Predictions of a model fitted to DFT for known or invented materials.

We ran ML-HSE06 on Cl on S's site in Mg3Se2S (space group Cc) (remark: further charges may be stable) and found that its (-/0) acceptor level above the valence band is 3.84 eV.
We ran ML-HSE06 on N on O's site in Bi2(SO4)(TeO3)2 (space group C2/c) (remark: further charges may be stable) and found that its (-/0) acceptor level above the valence band is 1.54 eV.
When a N-for-O substitution in AgAlO2 (silver aluminium oxide) (space group Pna21, #33) is calculated with ML-HSE06 (remark: further charges may be stable), the (-/0) acceptor level above the valence band is 1.84 eV.
When a Hg-for-Si substitution in titanite-type CaAlSiO4F is calculated with ML-HSE06 (remark: further charges may be stable), the (-/0) acceptor level above the valence band is 2.04 eV.
We ran ML-HSE06 on a Ga-for-Se substitution in lanthanum copper tin selenide La3CuSnSe7 (space group P63, #173) (remark: further charges may be stable) and found that its (-/0) acceptor level above the valence band is 1.45 eV.
When interstitial Si in Al2SiSe (space group I-42d, #122) is calculated with ML-r²SCAN with HSE06 band edges (remark: further charges may be stable), the (-/0) acceptor level above the valence band is 1.43 eV.
We ran ML-r²SCAN with HSE06 band edges on a Mg-on-Ga antisite defect in MgGa2S4 (magnesium gallium sulfide) (space group Pnma, #62) (remark: further charges may be stable) and found that its (-/0) acceptor level above the valence band is 0.81 eV.
When a C-for-O substitution in Ba2SiO4 (dibarium silicate) (space group Pnma, #62) is calculated with ML-r²SCAN with HSE06 band edges (remark: further charges may be stable), the (-/0) acceptor level above the valence band is 3.66 eV.
When a Ni-for-Bi substitution in DyBi2O4I (space group P4/mmm, #123) is calculated with ML-r²SCAN with HSE06 band edges (remark: further charges may be stable; 4f levels left out), the (-/0) acceptor level above the valence band is 0.54 eV.
When a N-for-O substitution in gallium aluminum oxide GaAlO3 (space group R32, #155) is calculated with ML-r²SCAN with HSE06 band edges (remark: further charges may be stable), the (-/0) acceptor level above the valence band is 2.61 eV.
We ran ML-r²SCAN+rVV10 with HSE06 band edges on a Li-for-Cd substitution in CdTe (cadmium(II) telluride) (space group F-43m, #216) (remark: further charges may be stable) and found that its (-/0) acceptor level above the valence band is 0.06 eV.
We ran ML-HSE06 on a Mg vacancy defect in magnesium cadmium zinc sulfide MgCdZn2S4 (space group P2, #3) (remark: further charges may be stable) and found that its (-/0) acceptor level above the valence band is 1.18 eV.
When a S vacancy defect in MgV2Zn3Ge3S7 (space group P1, #1) is calculated with ML-r²SCAN with HSE06 band edges (remark: further charges may be stable), the (-/0) acceptor level above the valence band is 0.97 eV.
When a C-for-Sb substitution in Ga8SbAs7 (space group F-43m, #216) is calculated with ML-r²SCAN with HSE06 band edges (remark: further charges may be stable), the (-/0) acceptor level above the valence band is 0.03 eV.
When a Rb vacancy defect in RbBiSiS4 (space group I-4, #82) is calculated with ML-r²SCAN with HSE06 band edges (remark: further charges may be stable), the (-/0) acceptor level above the valence band is 0.60 eV.
When F on O's site in Rh2(MoO3)3 (space group Pnma) is calculated with ML-HSE06 (remark: further charges may be stable), the (-/0) acceptor level above the valence band is 1.64 eV.